Machine-learning estimates, not calculations

ML-estimated r2SCAN+rVV10 run on Pt2Si(112)/Ca3SnO(110) (remark: this method failed a lab check: work of separation) finished: work of separation = 2.03 J/m^2
ML-estimated r2SCAN+rVV10 run on Nb3Te(111)/NdPt2(100) finished: work of separation = 3.59 J/m^2